Surrogate-model predictions

Within ML-HSE06, a pair made of substitutional Re on the Al site and the O self-interstitial in alpha-alumina [R-3c] (remark: shallow levels aren't counted) is found to have an E_CBM - E(-3/-4) of 0.28 eV.